Machine-learning estimates, not calculations

formula  space group  system  theory  result
ZrSiO4  -  S_O with a neighbouring V_O carrying total charge 0, zircon-type  ML-estimated r2SCAN  migration enthalpy 4.01 eV
bixbyite In2O3  -  interstitial N in the +1 charge state  estimated r2SCAN  long-range migration barrier 1.71 eV
monoclinic HfO2  -  0 state of interstitial Mg atoms  surrogate HSE06  migration enthalpy 2.23 eV
GaP  F-43m  diffusing Si interstitials with charge +2, zinc-blende  ML-predicted r2SCAN  hopping barrier for long-range diffusion 1.19 eV
monoclinic zirconia  -  vanadium interstitial migration, q = +5  surrogate HSE06  migration barrier 1.94 eV
SnO  -  C_O + V_O complex in charge state 0, tetragonal  ML-estimated HSE06  migration enthalpy 1.52 eV
hafnon, HfSiO4  -  Co in interstitial configuration in charge state +3  estimated r2SCAN  migration enthalpy 1.1 eV
ZnSe  -  La on interstitial sites in the +3 charge state, zinc-blende  ML-predicted HSE06  hopping barrier for long-range diffusion 1.36 eV
ZnTe  F-43m  migration of interstitial Au, zinc-blende, charge +1  ML-predicted r2SCAN  migration barrier 0.38 eV
YOF  R-3m  migration of interstitial La, rhombohedral, charge +3  ML-r2SCAN  migration barrier 2.47 eV
LiTaO3  -  +3 state of mobile interstitial La, rhombohedral  ML-predicted r2SCAN  activation energy for migration 3.28 eV
SiC  -  +2 state of Mg_Si + V_Si complex, 3C  ML-estimated r2SCAN  migration barrier 5.08 eV
rutile GeO2  -  mobile interstitial Co [0]  ML-estimated r2SCAN  hopping barrier for long-range diffusion 0.29 eV
wurtzite BeO  -  As_O-V_O pair carrying total charge +1  ML-predicted r2SCAN  migration barrier 4.28 eV
cuprite Cu2O  -  B(i) [+1]  ML-predicted r2SCAN  migration barrier 0.94 eV
C54 TiSi2  -  vacancy-assisted Pd on Si sites (with V_Si)  ML-estimated r2SCAN  rate-limiting migration barrier 1.2 eV